ML-r²SCAN gives BeAl₂Se₄(110) surface (Fd-3m, #227) (from the bulk band edges) an IP of 6.6 eV.

ML-r2SCAN with HSE06's shift gives amorphous Si73Ta27 oxynitride with 47% N (remark: a learned potential made the glass; this method failed a lab check) a predicted optical band gap (Tauc) of 3.6 eV.

ML-r²SCAN gives an isolated Zn solute atom in Mo (Im-3m, #229) a heat of solution with respect to the pure elemental solute of 0.5 eV.

an ML model of a learned potential predicts that amorphous Sb20As26S44Se10 has a ρ of 3.9 g/cm^3.

ML-r2SCAN+rVV10, quasi-harmonic to first order predicts that CuSbTe₂ (P3m1, #156) has an average linear CTE at 300 K (r2SCAN) of 16 10⁻⁶/K.

ML-r2SCAN+rVV10 with HSE06 band edges gives Ba on K's site in KZr2Ni2Bi2Sb (P3m1) (in the growth that favours it most) (remark: further charges may be stable) a defect formation energy at mid-gap of 0.2 eV.

ML-r²SCAN gives Ta₂₀Ge₁₉(021) surface (C2/m, #12) a work function of 4.4 eV.

ML-rev-vdW-DF2 gives ScIn₂CrS₆ (R3, #146) a ΔE_f of -1.0 eV per atom.

ML-r2SCAN and r2SCAN+rVV10 predicts that Mg₂Al₂Si₆C₇O₃ (P-3m1, #164) has an electronic contribution to the dielectric constant of 5.5.

ML-r²SCAN predicts that a stack with a mixed oxide of barium (75%) and calcium (25%) between amorphous SiO₂ and amorphous HfO₂ (remark: a learned potential made the glass; this method failed a lab check; the HfO2 is largely crystalline) has a threshold-voltage change (ΔV_TH) of -1.28 V.

ML-r2SCAN+U gives Gd₂VO₅(210) surface (Pna2₁, #33) a γ_surf of 1.0 J/m².

ML-RPBE gives GaSbAs(10-14) surface (P-3m1, #164) an energy of carbon adsorption with the revised Perdew–Burke–Ernzerhof (RPBE) functional of 4.1 eV.

ML-RPBE gives the (100) surface of FeHf15N8 (Imm2) an energy of adsorption of OH (GGA-RPBE) of -2.2 eV.

ML-r2SCAN+rVV10, quasi-harmonic to first order predicts that Zn₃MgSe₄ (I-42m, #121) has an average linear CTE at 300 K (r2SCAN) of 7 10⁻⁶/K.

ML-r²SCAN predicts that the strontium–manganese anti-site defect pair in SrMn₂P₂ (P-3m1, #164) (charge: 0) has an antisite pair formation energy (nearby sites) of 3.5 eV.

ML-HSE06 on a learned potential's paths predicts that migration of the Co interstitial in ilmenite TiCoO₃ (ion charge: 2, path: the easiest) has a migration barrier of 1.8 eV.

ML-r²SCAN gives the rhodium–lead anti-site defect pair in MgRh₂Pb (P-4m2, #115) (charge: 0) an antisite pair formation energy (nearby sites) of 2.3 eV.

ML-r2SCAN+rVV10 with HSE06 band edges gives orthorhombic Gd₃NbO₇(100) covered by cubic TaC(100) (remark: this method failed a lab check; 4f levels left out) an n-type SBH of 0.8 eV.

ML-r²SCAN gives a neutral missing Te atom in MgNi₂Te₂C (Pmc2₁, #26) (Te-rich) a formation energy of 1.6 eV.

ML-r2SCAN+rVV10 gives Pm-3m ErMg(110) on I41md NbP(101) (remark: this method failed a lab check) a work of separation of 3.3 J/m².

ML-r²SCAN predicts that C₉H₁₅BN₈ (P-1, #2) has a bulk modulus K of 12 GPa.

ML-r2SCAN+U and PBEsol+U gives La₂Mo₂O₉ (P1, #1) a static relative permittivity of 22.

ML-r2SCAN with HSE06's shift predicts that a-SnZrOx (Sn:Zr = 88:12) (remark: a learned potential made the glass; this method failed a lab check) has a predicted optical band gap (Tauc) of 2.6 eV.

ML-HSE06 + SOC predicts that the junction between GaAsP (87.5% P) and InAlP (6.25% In), pseudomorphic on InP(001) (remark: this method failed a lab check) has a VBO (first layer relative to the second layer) of 0.6 eV.

ML-r²SCAN predicts that a neutral missing Te atom in La₂Te₃O₁₂ (Pmma, #51) (Te-rich) has a formation energy of 8.9 eV.

ML-HSE06 + SOC gives Si0.8125Ge0.1875/Si on Si0.71875Ge0.28125(110) (remark: this method failed a lab check) a CBO (second layer relative to the first layer) of -0.1 eV.

ML-r2SCAN+rVV10 gives a-SnHfGeOx (Sn:Hf:Ge = 72:22:6) (remark: a learned potential made the glass) an E_form of -2.2 eV per atom.

ML-r2SCAN+rVV10 predicts that the Sb(0001)–rock salt-structured VC(110) interface (remark: this method failed a lab check) has a work of separation of 1.7 J/m².

ML-r²SCAN gives an Al₃Au gate on a-ZrO₂ (remark: a learned potential made the glass; this method failed a lab check) a Φ_m,eff of 3.6 eV.

ML-r²SCAN gives La₂Pd₃TiAl₂ (P3m1, #156) a bulk modulus K of 89 GPa.

ML-r2SCAN+rVV10 gives 2L-Sr₂N (remark: this method failed a lab check) a work of separation of 0.47 J/m².

an ML model of a learned potential gives amorphous As56Ti44 oxynitride with 30% N a ρ of 4.3 g/cm^3.